Surrogate-model predictions

Within surrogate r²SCAN+rVV10, bismuth iridate (110)/potassium sulfide (110) (remark: this method failed a lab check: work of separation) is found to have a work of separation of 1.19 J/m².

c-BN(110)/cadmium cyanamide (01$\bar{1}$2) was studied in surrogate r²SCAN+rVV10, where its work of separation equals 1.6 J/m².

Within surrogate r²SCAN+rVV10, Pm-3m Ti3InN(110) on Pm-3m FeNi3(110) is found to have a work of separation of 4.55 J/m².

YRh$_2$(110)/iridium(100) was studied in surrogate r²SCAN+rVV10, where its work of separation equals 4.49 J/m².

Within surrogate r²SCAN+rVV10, KYS$_2$(10$\bar{1}$4)/lanthanum scandate (111) is found to have a work of separation of 1.08 J/m².

β-W(110)/indium oxyfluoride (101) was studied in surrogate r²SCAN+rVV10 (remark: this method failed a lab check: work of separation), where its work of separation equals 2.59 J/m².

Within surrogate r²SCAN+rVV10, LaCu$_2$(0001)/calcium tungstate (001) (remark: this method failed a lab check: work of separation) is found to have a work of separation of 1.12 J/m².

Within surrogate r²SCAN+rVV10, nickel arsenide (10$\bar{1}$0)/TmNiSb(110) (remark: this method failed a lab check: work of separation) is found to have a work of separation of 1.92 J/m².

Pm-3m LaMg(110) on P-3m1 PtTe2(0001) was studied in surrogate r²SCAN+rVV10, where its work of separation equals 1.59 J/m².

sodium(110) on a magnesium oxide (001) substrate was studied in surrogate r²SCAN+rVV10 (remark: this method failed a lab check: a work of adhesion's change between two substrates), where its work of separation equals 0.21 J/m².

Pm-3m HoHg(110) on P6/mmm LaZn5(11-21) was studied in surrogate r²SCAN+rVV10, where its work of separation equals 2.19 J/m².

Within surrogate r²SCAN+rVV10, NbPd$_3$(101)/tin tungstate (010) (remark: this method failed a lab check: work of separation) is found to have a work of separation of 2.81 J/m².

Within surrogate r²SCAN+rVV10, tantalum hemicarbide (0001)/copper dialuminide (110) is found to have a work of separation of 4.06 J/m².

P63/mmc Co(10-10) on P6222 TaGe2(10-11) was studied in surrogate r²SCAN+rVV10, where its work of separation equals 3.46 J/m².

Within surrogate r²SCAN+rVV10, P63/mmc Ru(10-10) on I-42d ZnCN2(110) (remark: this method failed a lab check: work of separation) is found to have a work of separation of 1.35 J/m².

Within surrogate r²SCAN+rVV10, P63/mmc TiSe(10-10) on Pnnm CaBr2(100) (remark: this method failed a lab check: work of separation) is found to have a work of separation of 0.31 J/m².

ruthenium aluminide (110) on an yttrium disilicate (111) substrate was studied in surrogate r²SCAN+rVV10 (remark: this method failed a lab check: a work of adhesion's change between two substrates), where its work of separation equals 1.02 J/m².

Within surrogate r²SCAN+rVV10, molybdenum(110) on a strontium molybdate (001) substrate (remark: this method failed a lab check: a work of adhesion's change between two substrates) is found to have a work of separation of 1.52 J/m².

barium antimonate (11$\bar{2}$0)/barium germanate (001) was studied in surrogate r²SCAN+rVV10, where its work of separation equals 1.06 J/m².

ruthenium diphosphide (010)/silver aluminum telluride (101) was studied in surrogate r²SCAN+rVV10, where its work of separation equals 0.82 J/m².

Within surrogate r²SCAN+rVV10, HoTl(100)/Ca$_3$AsN(100) (remark: this method failed a lab check: work of separation) is found to have a work of separation of 1.69 J/m².

Within surrogate r²SCAN+rVV10, Ta$_3$B$_2$(110)/LaMg(100) is found to have a work of separation of 2.95 J/m².

silver(III) oxide (010)/barium peroxide (001) was studied in surrogate r²SCAN+rVV10, where its work of separation equals 1.25 J/m².

Within surrogate r²SCAN+rVV10, AlGaN$_2$(010) [wurtzite (10-10)]/distrontium silicide (001) is found to have a work of separation of 1.39 J/m².

TbMg(111)/holmium(0001) was studied in surrogate r²SCAN+rVV10, where its work of separation equals 2.04 J/m².

PtSn$_2$(110)/Nb$_3$B$_2$(110) was studied in surrogate r²SCAN+rVV10, where its work of separation equals 3.3 J/m².

ZrPtGe(001)/niobium phosphide (001) was studied in surrogate r²SCAN+rVV10, where its work of separation equals 4.11 J/m².

Within surrogate r²SCAN+rVV10, zirconium monosilicide (111)/zirconium monosulfide (001) is found to have a work of separation of 1.08 J/m².

Within surrogate r²SCAN+rVV10, lead(111) on a strontium molybdate(IV) (110) substrate (remark: this method has passed no lab check, and failed one on pairs that react) is found to have a work of separation of 0.76 J/m².

Within surrogate r²SCAN+rVV10, R-3m PdCoO2(01-12) on I41/amd TbVO4(100) (remark: this method failed a lab check: work of separation) is found to have a work of separation of 1.15 J/m².

Within surrogate r²SCAN+rVV10, thallium hexachloroplatinate (111)/cesium hexachloroplatinate (111) is found to have a work of separation of 0.3 J/m².

Within surrogate r²SCAN+rVV10, scandium monosilicide (010)/V$_3$B$_4$(112) is found to have a work of separation of 2.95 J/m².